Approximate values from a learned model:

Task: estimate the ML-r2SCAN meta-GGA result for Ge in an hcp Co matrix (T = 500 K).
Answer: GB segregation free energy -0.29 eV

Q: What does an ML model of the study of adsorption in HSE06 (starting from r2SCAN's structures) give for the (116) surface of CaZrAs2 in I41/amd?
A: The chlorine adsorption energy calculated with the HSE06 hybrid functional is -1.03 eV.

Task: estimate the ML-r2SCAN meta-GGA result for Sc3Tl on amorphous SiO2 (remark: a learned potential made the glass).
Answer: unrelaxed work of adhesion 2.44 J/m^2

Q: What does ML-r2SCAN+rVV10 with HSE06 band edges give for monolayer GaS on PdTe2 (remark: this method failed a lab check)?
A: The Schottky barrier Φn is 1.12 eV.

Task: estimate the ML-r2SCAN meta-GGA result for amorphous Zr66P34 (remark: a learned potential made the glass; the modulus is about 15% above a fully relaxed glass's).
Answer: E-modulus 135 GPa

Task: estimate the ML-HSE06 hybrid DFT result for As2P2S5O5 in Fmmm, no. 69.
Answer: predicted energy band gap 3.63 eV

Q: What does ML-r2SCAN+U+rVV10 give for CoSO4·5H2O in P-1?
A: The incompressibility is 36.1 GPa.

Task: estimate the ML-HSE06 hybrid DFT result for Mg2HgTe3(100) in Imm2, no. 44 (from the bulk band edges).
Answer: E_vac − E_VBM 6.03 eV

Q: What does ML-r2SCAN+rVV10 give for SiH12C14SN4O4 in P-1, no. 2?
A: The hole effective mass mp* is 7.5 m_e.

Q: What does ML-r2SCAN+rVV10 give for Pb4Te3Cl2 in C2/m?
A: The hole effective mass mp* is 0.264 m_e.

Task: estimate the ML-r2SCAN+U result for BeNiGa4O8 in P6_3mc, no. 186.
Answer: predicted energy band gap 2.99 eV

Q: What does ML-HSE06 hybrid DFT give for Ca5SbGe9O24 in Cm?
A: The predicted energy band gap is 0.86 eV.